Estimated by a model fitted to DFT

Within ML-estimated HSE06, the Ni interstitial paired with Be at a site normally held by Zr at nearest-neighbour distance in ZrSiO4 [I41/amd] is found to have a neutral complex dissociation energy of 7.01 eV. A nearest-neighbor pair of a P_Si substitution and substitutional N on the Si sublattice in beta-Si3N4 was studied in surrogate HSE06, where its binding energy (positive if they attract) (N_Si(-3) + P_Si(-1) → N_Si–P_Si(-4)) equals 1.16 eV. The Cu_Mo-P_S complex in molybdenite (MoS2) [P63/mmc] was studied in ML-predicted HSE06, where its binding energy at E_F = mid-gap equals 0.43 eV. Fe at an interstitial site paired with Se substituting for As at nearest-neighbour distance in zinc-blende GaAs was studied in ML-HSE06, where its binding energy (positive if they attract) (between neutral defects) equals 0.05 eV. Fe on Hf's site next to Sn on Hf's site in HfO2 [Pca21] was studied in estimated HSE06, where its binding energy of the pair in charge state +1 equals 0.07 eV. The Cd_Hf-Ta_Hf complex in HfZrO4 [Pc] (an ordered alloy) was studied in ML-HSE06, where its binding energy, neutral complex from neutral partners equals 4.02 eV. A complex of W on the Al sublattice and the S-on-N substitution at nearest-neighbour separation in wurtzite AlN was studied in ML-predicted HSE06, where its binding energy (positive if they attract) (S_N(0) + W_Al(-2) → S_N–W_Al(-2)) equals 1.96 eV. Within estimated HSE06, the first-neighbour pair formed by the Mn_i defect and an extra Li atom between lattice sites in β-Ga2O3 is found to have a binding energy of the +1 complex of 0.17 eV. Within ML-estimated HSE06, In on the Al site next to a N_O substitution in sapphire (Al2O3) is found to have a binding energy in the neutral charge state of 0.15 eV. The S_O-Fe_i complex in bixbyite Y2O3 was studied in ML-HSE06, where its Fermi-level-dependent binding energy at the conduction band's bottom equals 0.4 eV. Within ML-estimated HSE06, a complex of Fe in place of one W atom and a Sr atom occupying a W site in 2H-WS2 [P63/mmc] is found to have a binding energy (positive if they attract) (Fermi level at mid-gap) of 0.3 eV. Within ML-HSE06, a nearest-neighbor pair of a H atom at an interstitial site and S on the C site in 3C-SiC [F-43m] is found to have a pair binding energy (S_C(+2) + H_i(-1) → S_C–H_i(+1)) of 1.44 eV. Within ML-predicted HSE06, a complex of one N atom in an interstitial position and a vacancy left by a missing S atom at nearest-neighbour separation in zinc-blende ZnS is found to have a binding energy with pair and constituents neutral of 2.04 eV. Re on La's site next to interstitial H in hexagonal La2O3 was studied in ML-predicted HSE06, where its stabilization energy of the pair in Re_La(-1) + H_i(-1) → Re_La–H_i(-2) equals 0.56 eV. Within surrogate HSE06, Nb at a Zr site paired with substitutional Zr on the O sublattice in monoclinic ZrO2 is found to have an energy lowering upon pairing, Nb_Zr(+1) + Zr_O(0) → Nb_Zr–Zr_O(+1) of 1.37 eV. F on N's site next to a vacancy of N in alpha-GaN was studied in ML-predicted HSE06, where its reaction energy gain for F_N(0) + v_N(0) → F_N–v_N(0) equals 0.84 eV. A complex of F in place of one O atom and S on the O site in quartz-type GeO2 was studied in ML-predicted HSE06, where its binding energy (positive if they attract) (between neutral defects) equals 0.56 eV. Sc occupying one Si site as a nearest neighbour of the Ga_Si substitutional defect in α-quartz SiO2 was studied in ML-HSE06, where its complex binding energy, Ga_Si(-1) + Sc_Si(-1) → Ga_Si–Sc_Si(-2) equals -1.21 eV. Within surrogate HSE06, Al on Zn's site next to interstitial Cr in zinc-blende ZnTe is found to have a defect-pair binding energy for Al_Zn(+1) + Cr_i(0) → Al_Zn–Cr_i(+1) of 0.2 eV. Within ML-predicted HSE06, the Ge_C-F_i pair in C [Fd-3m] is found to have a binding energy with pair and constituents neutral of 0.41 eV. A complex of substitutional F on the Se site and N at an interstitial site at nearest-neighbour separation in zinc-blende ZnSe was studied in estimated HSE06, where its binding energy for F_Se(+1) + N_i(-1) → F_Se–N_i(0) equals 1.57 eV. A complex of Mo replacing a La atom and Ti at an Al site in rhombohedral LaAlO3 [R-3c] was studied in ML-estimated HSE06, where its binding energy evaluated at the valence band's top equals -0.18 eV. Within surrogate HSE06, a Mg_In substitution paired with an extra, interstitial oxygen atom in cubic In2O3 is found to have a binding energy (positive if they attract) (Mg_In(0) + O_i(+1) → Mg_In–O_i(+1)) of 1.58 eV. Within ML-HSE06, one Nb atom in place of a host Zn atom with a single Ge atom replacing Zn as its nearest neighbour in B4 ZnO is found to have a binding energy (positive if they attract) (Ge_Zn(+1) + Nb_Zn(+1) → Ge_Zn–Nb_Zn(+2)) of -0.16 eV. Within ML-predicted HSE06, the complex formed by an interstitial vanadium atom and substitutional Mo in diamond cubic Si is found to have a binding energy (positive if they attract) (Mo_Si(+1) + vanadium_i(+1) → Mo_Si–vanadium_i(+2)) of 0.34 eV. Within estimated HSE06, Ti at a site normally held by In and Zr on the In sublattice side by side in InGaZnO4 [P2/m] (an ordered alloy) is found to have a complex binding energy with E_F at mid-gap of -0.15 eV. The S_O-W_Ti complex in tetragonal SrTiO3 [I4/mcm] was studied in estimated HSE06, where its complex binding energy for total charge +4 equals -0.14 eV. The O_i defect next to substitutional Bi on the Ge site in germanium was studied in surrogate HSE06, where its binding energy of the neutral pair equals 0.01 eV. A P dopant on a Si site adjacent to the vanadium interstitial in sinoite (N2OSi2) was studied in estimated HSE06, where its complex binding energy for p-type limit, EF = Ev (isolated defects minus complex) equals -1.85 eV. Within surrogate HSE06, substitutional iodine on the oxygen sublattice next to sodium replacing a beryllium atom in wurtzite BeO is found to have a binding energy of the neutral pair of 8.66 eV. Within ML-estimated HSE06, a nearest-neighbor pair of a nitrogen atom at an interstitial site and an extra, interstitial chlorine atom in In0.5Ga0.5As, with In and Ga in alternate (001) planes (the real alloy is mostly random) is found to have a fixed-charge binding energy (q = 0) of 1.21 eV. P occupying one Ge site in the first coordination shell of one Ni atom in an interstitial position in zinc-blende SiGe [F-43m] (an ordered alloy) was studied in surrogate HSE06, where its binding energy with the Fermi level at the valence band's top equals -0.05 eV.